Q: What does ML-r²SCAN with hybrid band edges give for the a-Si₀.₈B₀.₂O₁.₉/InGaAs₂ insulator-semiconductor interface (remark: a learned potential made the glass; this method failed a lab check)?
A: The electron injection barrier is 4.80 eV.

Task: estimate the ML-r²SCAN with hybrid band edges result for the a-Zr₀.₇Si₀.₃O₁.₄₅N₀.₃₆/4H-SiC insulator-semiconductor interface (remark: a learned potential made the glass; this method failed a lab check).
Answer: electron injection barrier 0.45 eV